Surrogate-model predictions (not simulated directly).

[ML-r2SCAN+rVV10 with HSE06 band edges] Cu(001) on TiO2(001) (anatase structure): n-type Schottky barrier height = 0.16 eV
[ML-r2SCAN+rVV10 with HSE06 band edges] NaTaO3(120) covered by Rh(111): n-type Schottky barrier height = 0.72 eV